Surrogate-model predictions

surrogate r2SCAN+rVV10 gives I41/amd TbPO4(100) on F-43m AlSb(110) a work of separation of 0.93 J m⁻².
surrogate r2SCAN+rVV10 gives P-3m1 Ti2O(0001) on R-3m SmSI(0001) (remark: this method failed a lab check: work of separation) a work of separation of 1.25 J m⁻².
surrogate r2SCAN+rVV10 gives the Zr3Te (110)/HoTl (100) interface a work of separation of 3.01 J m⁻².
surrogate r2SCAN+rVV10 predicts that the MoO3 (100)/SrCN2 (01-12) interface has a work of separation of 0.53 J m⁻².
surrogate r2SCAN+rVV10 gives the RbF (100)/InGaSb2 (001) [zincblende (100)] interface a work of separation of 0.41 J m⁻².
surrogate r2SCAN+rVV10 gives the KCl (110)/ZrGeO4 (112) interface a work of separation of 0.59 J m⁻².
surrogate r2SCAN+rVV10 gives the Ir3Si (110)/ZnSe (110) interface (remark: this method failed a lab check: work of separation) a work of separation of 2.19 J m⁻².
surrogate r2SCAN+rVV10 gives NiAl (110) on a LiYF4 (101) substrate (remark: this method failed a lab check: a work of adhesion's change between two substrates) a work of separation of 0.47 J m⁻².
surrogate r2SCAN+rVV10 gives the Zr2Si (001)/Ca2Si (100) interface (remark: this method failed a lab check: work of separation) a work of separation of 1.7 J m⁻².
surrogate r2SCAN+rVV10 gives the Ni3N (10-11)/Ti2AlC (0001) interface a work of separation of 4.71 J m⁻².
surrogate r2SCAN+rVV10 predicts that La (001) on a VN (110) substrate (remark: this method has passed no lab check, and failed one on pairs that react) has a work of separation of 3.04 J m⁻².
surrogate r2SCAN+rVV10 gives TiAl (101) on an Al-terminated Ta2AlC (0001) substrate (remark: this method has passed no lab check, and failed one on pairs that react) a work of separation of 3.3 J m⁻².